Q: What does ML-r²SCAN with HSE06 band edges give for TaPd2 on InP(001) (remark: this method failed a lab check)?
A: The Schottky barrier height for electrons is 0.4 eV.

Q: What does ML-r²SCAN with HSE06 band edges give for ZrNi<sub>2</sub>Ga/4H-SiC(000-1) (remark: this method failed a lab check)?
A: The Schottky barrier height for electrons is 1.3 eV.

Q: What does ML-r²SCAN with HSE06 band edges give for Zr<sub>3</sub>Co/6H-SiC(0001) (remark: this method failed a lab check)?
A: The Schottky barrier height for electrons is 0.7 eV.

Task: estimate the ML-r²SCAN with HSE06 band edges result for LaNi<sub>3</sub>/Ge(111) (remark: this method failed a lab check).
Answer: Schottky barrier height for electrons 0.5 eV

Q: What does ML-r²SCAN with HSE06 band edges give for Pd<sub>2</sub>B/Ga<sub>2</sub>AsSb(001) (remark: this method failed a lab check)?
A: The Schottky barrier height for electrons is 0.2 eV.

Task: estimate the ML-r²SCAN with HSE06 band edges result for RhGe/ZnO(0001) (remark: this method failed a lab check).
Answer: Schottky barrier height for electrons -0.1 eV

Q: What does ML-r²SCAN with HSE06 band edges give for PdGa/InP(001) (remark: this method failed a lab check)?
A: The Schottky barrier height for electrons is 0.4 eV.

Q: What does ML-r²SCAN with HSE06 band edges give for Sc<sub>5</sub>Si<sub>3</sub>/3C-SiC(001) (remark: this method failed a lab check)?
A: The Schottky barrier height for electrons is 0.3 eV.

Q: What does ML-r²SCAN with HSE06 band edges give for Er<sub>2</sub>Pt/α-Ga<sub>2</sub>O<sub>3</sub>(0001) (remark: this method failed a lab check; 4f levels left out)?
A: The Schottky barrier height for electrons is -0.1 eV.

Q: What does ML-r²SCAN with HSE06 band edges give for NbGa<sub>3</sub>/Si(001) (remark: this method failed a lab check)?
A: The Schottky barrier height for electrons is 0.4 eV.

Task: estimate the ML-r²SCAN with HSE06 band edges result for Cr<sub>3</sub>Ga/Si(111) (remark: this method failed a lab check).
Answer: Schottky barrier height for electrons 0.4 eV

Q: What does ML-r²SCAN with HSE06 band edges give for Ni<sub>4</sub>B<sub>3</sub>/Si(111) (remark: this method failed a lab check)?
A: The Schottky barrier height for electrons is 0.6 eV.

Q: What does ML-r²SCAN with HSE06 band edges give for Lu5Si3 on Si(111), with segregated O (remark: this method failed a lab check)?
A: The Schottky barrier height for electrons is 0.2 eV.

Task: estimate the ML-r²SCAN with HSE06 band edges result for ScGe/diamond(111) (remark: this method failed a lab check).
Answer: Schottky barrier height for electrons 4.0 eV

Task: estimate the ML-r²SCAN with HSE06 band edges result for Zn/4H-SiC(000-1) (remark: this method failed a lab check).
Answer: Schottky barrier height for electrons 2.7 eV

Task: estimate the ML-r²SCAN with HSE06 band edges result for TaN on SiGe(001) (remark: this method failed a lab check).
Answer: Schottky barrier height for electrons 0.9 eV